# Approximate values from a learned model for possibly hypothetical materials (not simulated directly)

In0.3125Ga0.6875As0.125Sb0.875/AlGaAs (Al fraction 0.1875) heterojunction, pseudomorphic on In0.9375Ga0.0625P(001) by ML-HSE06+SOC (remark: this method failed a lab check) => conduction band offset Ec(Al0.1875Ga0.8125As) − Ec(In0.3125Ga0.6875As0.125Sb0.875) -0.22 eV
PbHfO4 (space group Cmmm), Pb migration by the vacancy mechanism, charge: 2, path: the easiest by ML-r2SCAN on a learned potential's paths => migration barrier 2.28 eV
Sr0.5Pb0.5HfO3/BiScO3 heterojunction, pseudomorphic on Y0.5Bi0.5Sc0.5Lu0.5O3(001) by an ML model of a dielectric-dependent hybrid+SOC (remark: this method failed a lab check) => valence band offset Ev(Sr0.5Pb0.5HfO3) − Ev(BiScO3) 0.01 eV
LiTlSiF6 (space group P312, no. 149) by ML-DFT-r2SCAN => hole effective mass mp* 1.64 m₀
TiRh5Zn2 (space group I4/mmm, no. 139) by ML-DFT-r2SCAN => ΔHf -0.50 eV atom⁻¹
Li3BC2 (space group Cm, no. 8), (111) surface by ML-BEEF-vdW, on RPBE's structures => E_ads of CO (BEEF-vdW) -0.77 eV
Mg7NiO8 (space group P4/mmm, no. 123) by ML-r2SCAN+U (remark: without LO-TO splitting) => highest Γ-point phonon frequency 598 cm^-1
Ba3PdBi (space group P2_1/m, no. 11), (010) surface by ML-r2SCAN+rVV10 => surface energy per unit area 0.49 J/m²
a-Y0.48Si0.36Sc0.16Ox by an ML model of a learned potential => specific mass 4.07 g/cc
BaSrTi2O6(100) [I4mm] [perovskite (110)]/Bi2MoO6(100) [Pca2_1] stack by ML-r2SCAN+rVV10 with HSE06 band edges => valence band offset Ev(BaSrTi2O6) − Ev(Bi2MoO6) 0.07 eV
TiRu7O16 (space group Immm, no. 71), 300 K by ML-DFT-r2SCAN => phonon thermal conductivity of the isotopically pure crystal 16.9 W/(m K)
AlGaP (Al fraction 0.875)/Al0.25Ga0.75As0.5625Sb0.4375 heterojunction, pseudomorphic on GaAs(001) by ML-HSE06+SOC (remark: this method failed a lab check) => conduction band offset Ec(Al0.25Ga0.75As0.5625Sb0.4375) − Ec(Al0.875Ga0.125P) 0.58 eV